Please note that all values here are machine-learned estimates of the indicated method's results, not actual calculations or measurements. Some random noise has been added.

Evaluating the association energy (positive = bound) for neutral defects for the ruthenium–hydrogen complex (Ru_i–H_i) in anatase TiO2 (I4_1/amd) with estimated HSE gives 0.7 eV.
Estimated HSE | the W<sub>i</sub>–F<sub>i</sub> center in 2H-tungsten diselenide | binding energy of the complex for neutral defects (> 0 is attractive) | 2.1 eV
The estimated HSE number for the binding energy Eb for neutral pair from neutral constituents (positive if bound) of a C interstitial next to Se-site Br in 2H-WSe2 is about 1.0 eV.
In the estimated HSE description of In_Ge–Naᵢ in rutile GeO₂ (P4₂/mnm, No. 136), the complex binding energy for neutral pair from neutral constituents (isolated defects minus complex) is 3.19 eV.
The estimated HSE E_bind for neutral defects (positive = bound) for a Na–Al defect pair (Naᵢ–Alᵢ) in B1 MgO is about 1.7 eV.
Note on a copper interstitial complexed with the sulfur self-interstitial (Cuᵢ–Sᵢ) in cubic ZnS: binding energy (positive if they attract) (between neutral defects) with estimated HSE is 2.1 eV.
Estimated HSE E_bind (neutral pair from neutral constituents, isolated defects minus complex) for a vanadium dopant on a B site paired with H at an interstitial site in hexagonal BN: 2.54 eV.
According to estimated HSE, the binding energy (neutral defects, positive means attraction) for a pair made of substitutional tellurium on the fluorine site and substitutional carbon on the fluorine site in fluorite calcium fluoride equals 3.30 eV.
